Surrogate-model predictions for known or invented materials

| Formula | Space group | Theory | Surface energy [J/m2] |
|---|---|---|---|
| ordered Hg₀.₂₅Zn₀.₇₅Te (103) surface | I-42m | ML-r2SCAN | 0.32 |
| V₄Ni (42-1) surface | C2/m | ML-r2SCAN | 2.70 |